Rough figures, taken from calculations and perturbed at random.

When Pb in place of Ge or Si at the interface of Ge on Si0.25Ge0.75(001) (0.79×10¹⁴ per cm²) (remark: the alloy is an ordered stand-in) is treated with approximate r2SCAN, the segregation energy from bulk Si₀.₂₅Ge₀.₇₅ is about -0.05 eV.
The predicted conduction band offset ΔEc (positive if lower in the bottom layer) for BiOI on WS2, using approximate r2SCAN+rVV10 with HSE06 band edges, is about -0.72 eV.
The E_bind (Fermi level at the host's own trapped hole's level, positive means attraction) obtained with approximate HSE06 for the Al_Hf–Ta_Hf pair in baddeleyite-type hafnium oxide (remark: the host may rearrange around Al_Hf–Ta_Hf(+2); the host may rearrange around Al_Hf(+1)) is -0.22 eV.
When monoclinic La₂Si₂O₇ (001) covered by tetragonal LaCuOS (001) is treated with approximate r2SCAN+rVV10 with HSE06 band edges, the conduction band offset ΔEc (positive if lower in the substrate) is -1.8 eV.
Within approximate HSE06, the E_bind (neutral pair from neutral constituents, positive means attraction) for Mo on In's site next to a vacancy of In in bixbyite In2O3 (Ia-3) comes to about 3.99 eV.
